Machine-learning estimates for materials that may not exist.

We ran ML-r2SCAN and r2SCAN+rVV10 on rubidium antimonide in P63/mmc and found that its static permittivity is 11.
When MnS4Y2 in Cmc21 is calculated with ML-r2SCAN and r2SCAN+rVV10, the static permittivity is 18.
We ran ML-r2SCAN+U and HSE06 on chromium vanadate in Pm and found that its static permittivity is 19.
When Gd2HfO8U in P21/c is calculated with ML-DFT (r2SCAN), the static permittivity is 22.
When B6F2O9S9Sr10 in Cm is calculated with ML-DFT (r2SCAN), the static permittivity is 9.
When C8H8N2Br2 in C2/m is calculated with ML-hybrid DFT (HSE06), the static permittivity is 4.1.
We ran ML-r2SCAN and r2SCAN+rVV10 on ordered Mg0.5Zn0.5BeTeS in P-1 and found that its static permittivity is 8.
We ran ML-HSE06+D3 on AlCuP4Si2 in I-42m and found that its static permittivity is 11.
When O25P8Sb2 in R-3m is calculated with ML-r2SCAN+rVV10, the static permittivity is 5.7.
When Sr4Ta6O19 in I23 is calculated with ML-DFT (r2SCAN), the static permittivity is 42.
We ran ML-r2SCAN+U and HSE06 on Co2F17Nb2SnTi in P3m1 and found that its static permittivity is 11.
We ran ML-DFT (r2SCAN) on Br18C3Cs7K14NO2 in R3 and found that its static permittivity is 6.4.
We ran ML-DFT (r2SCAN) on ordered Mg0.4Hg0.2Zn0.4Se in R3c and found that its static permittivity is 10.
We ran ML-DFT (r2SCAN) on C6CaN6O6Sr2 in R-3 and found that its static permittivity is 9.
When CuO2Pd in Pmna is calculated with ML-r2SCAN and HSE06, the static permittivity is 9.
We ran ML-DFT (r2SCAN) on O8SiZn6 in Fm-3m and found that its static permittivity is 16.
We ran ML-DFT (r2SCAN) on K6O14SiSn8Zn in Fm-3m and found that its static permittivity is 12.
We ran ML-r2SCAN and r2SCAN+rVV10 on MgTlGaSi3Se16 in P2 and found that its static permittivity is 12.
We ran ML-DFT (r2SCAN) on BiCa2O6Sm in R3 and found that its static permittivity is 15.
We ran ML-DFT (r2SCAN) on spinel-type lithium molybdate and found that its static permittivity is 10.
When Zn3BeTe4 in P-43m is calculated with ML-HSEsol, the static permittivity is 9.
When Ac4H4Li2O6 in C2221 is calculated with ML-r2SCAN and r2SCAN+rVV10, the static permittivity is 19.
When CaN2Sn in Pna21 is calculated with ML-DFT (r2SCAN), the static permittivity is 11.
When Al2CoLi2O8Sb in Cm is calculated with ML-r2SCAN+U, with HSE06's ε∞, the static permittivity is 9.